Estimated by a model fitted to DFT

{"compound": "R-3m LiPb(10-11) on Pnma Sr3SiO(100)", "method": "surrogate r2SCAN+rVV10", "remark": "this method failed a lab check: work of separation", "work of separation [J/m²]": 1.02}
{"compound": "ScPt₃(110) on top of titanium trialuminide (001)", "method": "surrogate r2SCAN+rVV10", "work of separation [J/m²]": 5.06}
{"compound": "samarium(0001) on top of magnesium germanide (110)", "method": "surrogate r2SCAN+rVV10", "remark": "this method failed a lab check: work of separation", "work of separation [J/m²]": 1.73}
{"compound": "diiridium phosphide (111) on top of yttrium tantalate (010)", "method": "surrogate r2SCAN+rVV10", "remark": "this method failed a lab check: work of separation", "work of separation [J/m²]": 0.92}
{"compound": "Zr₉S₂(001) on top of molybdenum phosphide (101̄0)", "method": "surrogate r2SCAN+rVV10", "work of separation [J/m²]": 3.92}
{"compound": "beryllium(0001)/orthorhombic perovskite-structured sodium tantalate (010) interface", "method": "surrogate r2SCAN+rVV10", "remark": "this method failed a lab check: a work of adhesion's change between two substrates", "work of separation [J/m²]": 0.42}
{"compound": "Pd₂B(101) on top of selenium dioxide (100)", "method": "surrogate r2SCAN+rVV10", "remark": "this method failed a lab check: work of separation", "work of separation [J/m²]": 0.69}
{"compound": "tantalum triselenide (102̄) on top of niobium monoboride (010)", "method": "surrogate r2SCAN+rVV10", "work of separation [J/m²]": 2.59}
{"compound": "niobium diantimonide (201̄) on top of zirconium silicate (100)", "method": "surrogate r2SCAN+rVV10", "remark": "this method failed a lab check: work of separation", "work of separation [J/m²]": 0.54}
{"compound": "Cmcm Hf3AlN(001) on F-43m SiC(110)", "method": "surrogate r2SCAN+rVV10", "remark": "this method failed a lab check: work of separation", "work of separation [J/m²]": 3.5}
{"compound": "lithium sulfide (110) on top of KYS₂(101̄4)", "method": "surrogate r2SCAN+rVV10", "work of separation [J/m²]": 0.75}
{"compound": "LiPd(0001) on top of LaRu₂(111)", "method": "surrogate r2SCAN+rVV10", "work of separation [J/m²]": 2.79}
{"compound": "tantalum disulfide (0001) on top of MgRh₂O₄(111)", "method": "surrogate r2SCAN+rVV10", "remark": "this method failed a lab check: work of separation", "work of separation [J/m²]": 1.52}
{"compound": "tantalum diboride (101̄1) on top of rubidium telluride (110)", "method": "surrogate r2SCAN+rVV10", "remark": "this method failed a lab check: work of separation", "work of separation [J/m²]": 0.66}
{"compound": "Ir₃Si(101) on top of nickel titanate (101̄1)", "method": "surrogate r2SCAN+rVV10", "remark": "this method failed a lab check: work of separation", "work of separation [J/m²]": 1.9}
{"compound": "V(110) on SrO-ended SrTiO3(001) (cubic perovskite structure)", "method": "surrogate r2SCAN+rVV10", "remark": "this method failed a lab check: a work of adhesion's change between two substrates", "work of separation [J/m²]": 1.44}